# Predictions of a model fitted to DFT

Within ML-HSE06 + spin-orbit coupling, the AlSb0.625As0.375/Zn0.125Cd0.25Mg0.625S heterojunction, coherently strained to (001)-oriented GaAs (remark: this method failed a lab check) is found to have a conduction band offset (second layer relative to the first layer) of -0.03 eV.